Estimates, from a fitted model

Columns: ML-estimated band-gap energy [eV]; ML-estimated coefficient of thermal conductivity [W/mK]; ML-estimated Debye temperature [K]; ML-estimated hardness [gigapascals]
NbAg3Se4 2.05 0.99 159 1.40
BaRh2Se4 0.85 1.58 210 2.57
K3Ca0.16Ag3.84B7O14 3.24 1.72 318 4.24
Si(SeO3)2 5.75 4.82 392 5.3
In2MoO6 3.00 6.2 444 6.7
InO6SbCa2 4.03 3.83 508 8.6
Na6CoS3.4O0.6 2.01 1.62 311 1.80
CsTl(PS4)2 2.59 0.72 170 1.13
RbSnTaTe5 0.57 0.57 127 1.29
Ge0.15Pb0.9Se0.85S0.1 0.41 0.56 166 0.73
Sr0.85Mg0.15Se 3.55 2.82 258 2.02
La1.8Ti1.2O5 4.00 2.29 456 7.3
Ag0.7Li0.3Br 3.06 0.406 146 0.231
Rb2Ni2Sb2Se7 0.86 0.71 159 1.12
Zn0.5Mn0.5In2Se4 1.68 1.59 198 1.97
Rb2LaP2H5S10 3.45 0.80 207 1.33